Calculated results with some random noise added

With approximate HSE06 hybrid DFT, we obtain for the V<sub>O</sub>–Zr<sub>Hf</sub> complex in monoclinic HfO<sub>2</sub> a complex binding energy for Zr<sub>Hf</sub><sup>×</sup> + V<sub>O</sub><sup>•</sup> → (Zr<sub>Hf</sub>-V<sub>O</sub>)<sup>•</sup> (positive means attraction) of 0.07 eV.
With approximate HSE06 hybrid DFT, we obtain for a substitutional vanadium impurity at the Si site next to C on the Si site in 4H-SiC a complex binding energy for C<sub>Si</sub><sup>×</sup> + vanadium<sub>Si</sub><sup>•</sup> → (C<sub>Si</sub>-vanadium<sub>Si</sub>)<sup>•</sup> (positive means attraction) of -0.01 eV.
With approximate HSE06 hybrid DFT, we obtain for the S<sub>Si</sub>–P<sub>Si</sub> complex in Si-I a complex binding energy for P<sub>Si</sub><sup>•</sup> + S<sub>Si</sub><sup>×</sup> + e⁻ → (P<sub>Si</sub>-S<sub>Si</sub>)<sup>×</sup> (positive means attraction) of 1.63 eV.
With approximate HSE06 hybrid DFT, we obtain for the H<sub>i</sub>–Al<sub>Hf</sub> complex in HfZrO<sub>4</sub> in Pc, no. 7 (ordered alloy) a complex binding energy for neutral defects (positive means attraction) of 5.31 eV.